Estimates for ideal, clean interfaces

## Pnma PtGe(011)/Pm-3m SrMg(111)
ML-estimated r2SCAN+rVV10 results
work of separation: 2.5 J/m2

## Pm-3m CsBr(110) on R-3m Ge4As2Te7(0001)
ML-estimated r2SCAN+rVV10 results
work of separation: 0.24 J/m2